Predictions of a model fitted to DFT for known or invented materials (not calculations):

According to ML-r2SCAN+U, Ca3SeO6 (R3, rhombohedral) has an ε_s of 11.3. According to ML-r²SCAN, the Au–Sc antisite pair in Y10Mg2Sc15Au3 (Pmmm, orthorhombic) (charge: 0) has an E_f (close antisite pair) of 0.67 eV. According to ML-r²SCAN, Cs6Ba2CaI12 (R-3, rhombohedral) has a bulk modulus B of 11.0 GPa. According to ML-r2SCAN+rVV10 with HSE06 band edges, Ca4As2O (001) deposited on BaF2 (111), fit 2 has a barrier height for holes going from the film to the substrate of 6.01 eV. At the ML-r²SCAN level, niobium dissolved at low concentration in Au shows a solution energy relative to the elemental solute of 0.14 eV. According to ML-r²SCAN, a (11-20)-oriented surface of Ba2NiScPO3 (R3m, rhombohedral) has an E_vac − E_F of 2.84 eV. At the ML-G0W0 with spin-orbit coupling level, Ca4ScTl3S10 (I-42d, tetragonal) shows a predicted band gap of 2.24 eV. At the ML-r2SCAN+U, with HSE06's ε∞ level, Na6OSI2 (Fm-3m, cubic) shows an ε_s of 8.4. At the ML-r²SCAN level, Sc6Ir16Si7 (Fm-3m, cubic) shows a bulk modulus B of 234 GPa. According to ML-r2SCAN+U, a (121)-oriented surface of BaTi2O5 (Pnma, orthorhombic) (from the bulk band edges) has an ionization potential (IP) of 6.74 eV. According to ML-r2SCAN+rVV10, InNbO4 (110) deposited on Al4C3 (0001) (remark: this method failed a lab check) has a work of separation per unit area of 1.16 J m⁻². At the ML-r2SCAN with HSE06 band edges level, the In2AsP (001)/ScPd2Ga interface (remark: this method failed a lab check) shows a Schottky barrier height for electrons of -0.21 eV.